VPd3 on InAlAs2(110) by ML-r2SCAN with HSE06 band edges (remark: this method failed a lab check) -> ΦBn 0.59 eV
NiBi2 on ZnO(000-1) by ML-r2SCAN with HSE06 band edges (remark: this method failed a lab check) -> ΦBn 0.54 eV
Mn5Si3/Si(111), with O segregation by ML-r2SCAN with HSE06 band edges (remark: this method failed a lab check) -> ΦBn 0.44 eV
TiPt8 on Si(001) by ML-r2SCAN with HSE06 band edges (remark: this method failed a lab check) -> ΦBn 0.64 eV
TaPd3 on ZnO(0001) by ML-r2SCAN with HSE06 band edges (remark: this method failed a lab check) -> ΦBn -0.55 eV
Lu5Si3/β-Ga2O3(-201) by ML-r2SCAN with HSE06 band edges (remark: this method failed a lab check) -> ΦBn -0.30 eV
RhBi/GaAs(110) by ML-r2SCAN with HSE06 band edges (remark: this method failed a lab check) -> ΦBn 0.72 eV
TiB2/Ge(111) by ML-r2SCAN with HSE06 band edges (remark: this method failed a lab check) -> ΦBn 0.62 eV
Ti2N/Si(001), with As segregation by ML-r2SCAN with HSE06 band edges (remark: this method failed a lab check) -> ΦBn 0.35 eV
YPt2 on InAlAs2(001) by ML-r2SCAN with HSE06 band edges (remark: this method failed a lab check) -> ΦBn 0.33 eV
LaPd3/SiGe(001) by ML-r2SCAN with HSE06 band edges (remark: this method failed a lab check) -> ΦBn 0.63 eV
Hf5Ga3 on AlN(0001) by ML-r2SCAN with HSE06 band edges (remark: this method failed a lab check) -> ΦBn 2.21 eV
ScB2/InAlAs2(110) by ML-r2SCAN with HSE06 band edges (remark: this method failed a lab check) -> ΦBn 0.49 eV
BaGe6/Si(001) by ML-r2SCAN with HSE06 band edges (remark: this method failed a lab check) -> ΦBn 0.55 eV
RuGa/AlGaSb2(110) by ML-r2SCAN with HSE06 band edges (remark: this method failed a lab check) -> ΦBn 0.50 eV
LaC2/GaSb(001) by ML-r2SCAN with HSE06 band edges (remark: this method failed a lab check) -> ΦBn 0.07 eV
VNi3/Ge(001) by ML-r2SCAN with HSE06 band edges (remark: this method failed a lab check) -> ΦBn 0.56 eV
Nb3In/diamond(001) by ML-r2SCAN with HSE06 band edges (remark: this method failed a lab check) -> ΦBn 3.93 eV
W2B on Si(111), with segregated Pd by ML-r2SCAN with HSE06 band edges (remark: this method failed a lab check) -> ΦBn 0.60 eV
ScRh3/c-BN(110) by ML-r2SCAN with HSE06 band edges (remark: this method failed a lab check) -> ΦBn 2.96 eV
InP3 on 3C-SiC(001) by ML-r2SCAN with HSE06 band edges (remark: this method failed a lab check) -> ΦBn 0.17 eV
Zr/Ge(110) by ML-r2SCAN with HSE06 band edges (remark: this method failed a lab check) -> ΦBn 0.59 eV
LaIr2 on GaN(0001) by ML-r2SCAN with HSE06 band edges (remark: this method failed a lab check) -> ΦBn 0.86 eV
Mo2B/InGaP2(110) by ML-r2SCAN with HSE06 band edges (remark: this method failed a lab check) -> ΦBn 0.71 eV
TaB2/ZnO(10-10) by ML-r2SCAN with HSE06 band edges (remark: this method failed a lab check) -> ΦBn -0.16 eV
RhSn2/InAlAs2(001) by ML-r2SCAN with HSE06 band edges (remark: this method failed a lab check) -> ΦBn 0.61 eV
LaNi3/c-BN(001) by ML-r2SCAN with HSE06 band edges (remark: this method failed a lab check) -> ΦBn 3.68 eV
Ti4P3/AlN(000-1) by ML-r2SCAN with HSE06 band edges (remark: this method failed a lab check) -> ΦBn 2.38 eV
HfRh3 on ZnS(001) by ML-r2SCAN with HSE06 band edges (remark: this method failed a lab check) -> ΦBn 1.01 eV
HfW2/GaSb(001) by ML-r2SCAN with HSE06 band edges (remark: this method failed a lab check) -> ΦBn 0.37 eV
Mg2Er/β-Ga2O3(100) by ML-r2SCAN with HSE06 band edges (remark: this method failed a lab check; 4f levels left out) -> ΦBn 0.00 eV
ScRh on GaN(0001) by ML-r2SCAN with HSE06 band edges (remark: this method failed a lab check) -> ΦBn 0.71 eV